Estimates for ideal, clean interfaces

P-6m2 MoP(10-11) on Pm-3m TlCl(110) was studied in ML-r2SCAN+rVV10 (remark: this method failed a lab check: work of separation), where its work of separation equals 1.01 J/m².

Within ML-r2SCAN+rVV10, Nb4AlC3(0001) (P6_3/mmc) covered by TiRu(110) (Pm-3m) is found to have a work of separation of 4.92 J/m².

CaF2(110) (Fm-3m) covered by LuIr2(100) (Fd-3m) was studied in ML-r2SCAN+rVV10 (remark: this method failed a lab check: work of separation), where its work of separation equals 1.2 J/m².

Within ML-r2SCAN+rVV10, BiOCl(001) (P4/nmm) covered by GaSe(0001) (P-6m2) is found to have a work of separation of 0.19 J/m².

Pd(100) (Fm-3m) covered by LaMg(100) (Pm-3m) was studied in ML-r2SCAN+rVV10, where its work of separation equals 4.2 J/m².

Within ML-r2SCAN+rVV10, MgCN2(01-12) (R-3m) covered by La2O2S(0001) (P-3m1) is found to have a work of separation of 0.65 J/m².

Within ML-r2SCAN+rVV10, MoC(11-20) (P-6m2) covered by PtAl(100) (P2_13) is found to have a work of separation of 3.13 J/m².

Within ML-r2SCAN+rVV10, CdF2(111) (Fm-3m) covered by Al(100) (Fm-3m) (remark: this method failed a lab check: work of separation) is found to have a work of separation of 0.85 J/m².

InSe(0001) (R3m) covered by Pb3O4(110) (Pbam) was studied in ML-r2SCAN+rVV10, where its work of separation equals 0.27 J/m².

Within ML-r2SCAN+rVV10, CaZn2As2(10-11) (P-3m1) covered by ScAl3(100) (Pm-3m) (remark: this method failed a lab check: work of separation) is found to have a work of separation of 1.23 J/m².

Within ML-r2SCAN+rVV10, PrScO3(001) (Pnma) covered by RuAl(100) (Pm-3m) (remark: this method failed a lab check: work of separation) is found to have a work of separation of 2.35 J/m².

Within ML-r2SCAN+rVV10, Nb3Te(111) (Pm-3n) covered by Pm(0001) (P6_3/mmc) is found to have a work of separation of 2.88 J/m².